| crystal | symmetry | functional | result |
|---|---|---|---|
| orthorhombic V2BC | Cmcm | ML-r²SCAN | density of states at the Fermi energy 0.501 per eV per atom |
| triclinic CoNa2BaF8 | P1 | ML-r²SCAN+U | Debye-averaged speed of sound 2.30 km/s |
| AuCu2Ge9 | P21/m | ML-r²SCAN | density of states at the Fermi level 0.227 per eV per atom |
| Ga2CuAl | P4/mmm | ML-r²SCAN | L* 92.8 |